Output of a DFT surrogate for materials that may not exist (not first-principles results).

[ML-r²SCAN+rVV10] Hg2CsBr4 (P-1): hole mass = 1.96 m_e